Estimates for ideal, clean interfaces

Q: What does estimated r2SCAN+rVV10 give for NaLuS2(10-14)/Mg2Si(111)?
A: The W_sep is 0.79 J/m^2.

Task: estimate the estimated r2SCAN+rVV10 result for Ni(100)/Nb6C5(11-1).
Answer: W_sep 3.58 J/m^2

Q: What does estimated r2SCAN+rVV10 give for RbCl(100)/CrN(100)?
A: The W_sep is 0.45 J/m^2.

Q: What does estimated r2SCAN+rVV10 give for Pm-3m LaCd(110) on Pnnm FeSe2(101) (remark: this method failed a lab check: work of separation)?
A: The W_sep is 2.04 J/m^2.

Task: estimate the estimated r2SCAN+rVV10 result for Cu(111)/KHgF3(110) (remark: this method failed a lab check: work of separation).
Answer: W_sep 1.59 J/m^2

Q: What does estimated r2SCAN+rVV10 give for LaZn(100)/MoP(10-10)?
A: The W_sep is 3.42 J/m^2.

Q: What does estimated r2SCAN+rVV10 give for Hf5Ge3(10-11)/NbIr(100)?
A: The W_sep is 4.89 J/m^2.

Task: estimate the estimated r2SCAN+rVV10 result for TaB2(10-11)/BeSiN2(100) (remark: this method failed a lab check: work of separation).
Answer: W_sep 2.24 J/m^2